Machine-learning estimates, not calculations

- bixbyite In2O3, B on In's site next to Sr on In's site: ML-estimated HSE06 binding energy for E_F pinned at the conduction band's bottom 0.51 eV
- w-AlN, substitutional Ti on the Al sublattice next to an extra, interstitial O atom: ML-predicted HSE06 neutral binding energy 1.2 eV
- 4H-SiC (P63mc), S-on-Si substitution with P at a site normally held by Si as its nearest neighbour: surrogate HSE06 binding energy (positive if they attract) (P_Si(+1) + S_Si(0) → P_Si–S_Si(+1)) 0.47 eV
- silicon, Al_Si-Cl_i pair: ML-HSE06 fixed-charge binding energy for Al_Si(-1) + Cl_i(+1) → Al_Si–Cl_i(0) 1 eV
- θ-Al2O3 (C2/m), 1NN complex of Nb at a site normally held by Al with one W atom in place of a host Al atom: surrogate HSE06 E_B (neutral) 0.6 eV
- fluorite-type CoSi2, F_Si with a neighbouring V_Si: estimated r2SCAN migration barrier 1.75 eV
- zinc-blende ZnS, Al in place of one Zn atom next to a Ge atom occupying a Zn site: estimated HSE06 binding energy of the complex formed via Al_Zn(+1) + Ge_Zn(0) → Al_Zn–Ge_Zn(+1) 0.18 eV
- zinc-blende GaAs, Al replacing a Ga atom paired with Zn replacing a Ga atom: ML-predicted HSE06 binding energy with the Fermi level at the conduction band's bottom 0 eV
- monoclinic HfO2 (P21/c), first-neighbour pair formed by In occupying one Hf site and La substituting for Hf: surrogate HSE06 defect-pair binding energy for In_Hf(+1) + La_Hf(0) → In_Hf–La_Hf(+1) 1.25 eV
- ZrSiO4 (I41/amd), Al_Si-Lu_Zr complex: estimated HSE06 (remark: shallow levels aren't counted) transition level above valence band (0/-1) 0.61 eV
- wurtzite GaN, carbon interstitial paired with interstitial hydrogen: ML-predicted HSE06 binding energy associated with C_i(0) + H_i(-1) → C_i–H_i(-1) 1.94 eV
- InGaZnO4 (P2/m), Ge occupying one Ga site paired with P on the In sublattice at nearest-neighbour distance, an ordered alloy: ML-HSE06 binding energy (positive if they attract) (Fermi level at mid-gap) -0.46 eV
- m-zirconia, complex formed by interstitial vanadium and a vacant O site: ML-predicted HSE06 binding energy (positive if they attract) (v_O(0) + vanadium_i(+1) → v_O–vanadium_i(+1)) 1.3 eV
- TiO2 (P42/mnm), migration of interstitial Cl, rutile, charge +3: ML-HSE06 activation energy for migration 1.23 eV
- α-quartz SiO2, Ag at a site normally held by Si in the first coordination shell of a single Mg atom replacing Si: ML-HSE06 (remark: shallow levels aren't counted) distance of the -1/-2 level below the conduction band 4.15 eV
- HfZrO4 (Pc), single Si atom replacing Zr and one Na atom in place of a host Hf atom side by side, an ordered alloy: ML-predicted HSE06 (remark: shallow levels aren't counted) energy of the 0/-1 transition above the valence band top 1.13 eV
- 2H-MoS2 (P63/mmc), Zn on Mo's site next to Zn on Mo's site: estimated HSE06 (remark: shallow levels aren't counted) location of ε(-2/-3) above the valence band edge 1.11 eV
- Ge-I, B-on-Ge substitution with Au at a site normally held by Ge as its nearest neighbour: estimated HSE06 pair binding energy for a Fermi level at the conduction band's bottom -0.49 eV
- β-Si3N4 (P63/m), Cd_Si-Zr_Si pair: surrogate HSE06 neutral binding energy 0.36 eV
- β-Ga2O3, substitutional germanium on the gallium sublattice beside silver replacing a gallium atom: ML-estimated HSE06 (remark: shallow levels aren't counted) +1/0 level relative to the VBM 1.15 eV
- diamond, nearest-neighbor pair of a C_i interstitial and O in place of one C atom: ML-predicted HSE06 charge-conserving binding energy for O_C(0) + C_i(0) → O_C–C_i(0) 5.34 eV
- cubic BN, Ge occupying one B site and Be occupying one B site on neighbouring sites: ML-HSE06 equilibrium binding energy at the conduction band's bottom 0.25 eV
- zinc-blende GaSb, vacancy-assisted Zr on Ga sites (with V_Ga) in charge state 0: surrogate HSE06 migration energy 1.88 eV
- wurtzite ZnO, substitutional Ti on the Zn site and Ni occupying one Zn site on neighbouring sites: estimated HSE06 binding energy (positive if they attract) (Ni_Zn(0) + Ti_Zn(+2) → Ni_Zn–Ti_Zn(+2)) -0.04 eV